Estimates, from a fitted model

# ML-estimated refractive index; ML-estimated formation enthalpy [eV atom⁻¹]; ML-estimated band-gap energy [eV]; ML-estimated thermal conductivity k [W/(m K)]
F6InLi3 = 1.42 -3.0 7.90 2.77
Zn0.91Mg0.0388Ba0.0012Mn0.03Fe0.04Ga1.99O4 = 1.92 -2.2 3.93 7.8
C4Na6O16SZn2 = 1.54 -1.9 5.50 1.33
NbO7RbS2 = 1.77 -2.0 3.77 1.62
Cs2N2Sn = 2.27 -0.18 1.84 1.67
Ag2H12O14S2Zn = 1.59 -1.1 4.28 0.87
Ru0.86Ir0.14Se2 = 4.33 -0.55 0.76 6.4
SnI1.98F0.02 = 2.86 -0.50 2.41 0.62
DyInTeO6 (P-31c) = 1.93 -2.3 3.87 5.3
lanthanum gallium garnet = 1.94 -2.9 4.25 4.62
AsIZn2 = 2.61 -0.51 2.32 3.15
Cs4I2O = 1.80 -1.6 2.66 0.474
rhombohedral cesium hexafluorophosphate (R-3, #148) = 1.34 -3.0 10.15 1.30
K3CsFeCl6 = 1.58 -2.0 3.18 0.79
tetragonal lead(IV) iodide (I4/mmm, #139) = 2.94 -0.32 1.64 0.466
Cs4Rb3Pd2Cl15 = 1.75 -1.6 1.80 0.56
Ba2K2O12S3 = 1.59 -2.4 7.65 1.46
Ba2Br6Pd = 2.01 -1.8 2.04 0.71
CsEu3F10 = 1.53 -3.9 4.43 2.07
CO6Pb2Se2 = 2.11 -1.1 3.62 1.01
BKS6Si2 = 2.10 -0.9 3.86 1.50
F6MgRb2 = 1.53 -2.7 3.05 1.92
Ca2Ga2O5 = 1.84 -2.8 4.88 4.39
Cu0.91Mg0.04Mn0.024Zn0.006Fe0.04Ga1.99O4 = 2.08 -1.9 2.69 5.3
AsGe2KO6 = 1.73 -1.8 4.48 1.99
Br6K3MgRb = 1.62 -2.0 6.02 0.59
Ba4GaP4SbZn2 = 3.31 -1.0 0.87 1.11
monoclinic BiNSe5Sr (Cm, #8) = 3.19 -0.49 1.18 0.75
CF2O3Pb2 = 1.96 -1.8 4.34 0.95
CeNdS3 = 2.81 -2.4 1.34 1.22
K0.95Na0.05FeS2O8 = 1.69 -1.8 2.59 3.35
Eu1.3Gd0.7CO4 = 1.95 -2.9 2.45 2.56